Estimates, from a fitted model

# ML-estimated Young's modulus [GPa]; ML-estimated total thermal conductivity [W/(cm K)]; ML-estimated bulk modulus [GPa]; ML-estimated highest zone-centre phonon frequency [cm-1]
Sr0.05Eu0.95 = 19.3 0.012 12.1 110
Ta2CN = 474 0.49 356 630
Ta0.77V0.23C (Fm-3m) = 499 0.27 326 710
Hf0.5Zr0.5C = 417 0.34 229 570
AgFe4N3 = 166 0.10 159 650
Er0.667In0.6337Ga0.0334Y0.667Si2O7 = 173 0.037 159 1100
ErCo8Ir2 = 208 0.16 189 300
C12FH6Ti2 = 26.8 0.032 19.9 3200
Ti6V4C7S3 = 337 0.17 207 680
CdPC5S5N6O = 14.9 0.017 10.4 2500
LaH9C3 = 32.8 0.026 23.9 3000
Tm2Se2S = 84 0.022 64 260
Fe2Ge = 140 0.09 155 300
Cu0.2Ni0.8 = 202 1.4 175 290
Al(PdB)2 = 196 0.28 188 750
Ca11Mg2Al6Si11 = 93 0.029 58 410
VTaCr = 190 0.30 223 370
Ti0.65Ta0.099Nb0.011V0.24C = 468 0.20 257 730
SmSiFe2C = 217 0.043 148 640
MoN0.0199C0.9741 = 542 0.73 352 660
Y2Hf2Ge2N = 185 0.051 126 460
Ru0.2Os0.8 = 635 0.9 390 220
HfZrTaNbVC5 = 455 0.14 258 720
Ni4As9.57Ge2.43 = 124 0.12 105 290